Surrogate-model predictions

β-W(111)/1T-PtTe₂(0001) interface by estimated r2SCAN+rVV10 -> interfacial work of separation 2.86 J m-2
Rh(001)/NaTaO₃(001) (orthorhombic perovskite structure) by estimated r2SCAN+rVV10 (remark: this method failed a lab check: a work of adhesion's change between two substrates) -> interfacial work of separation 1.39 J m-2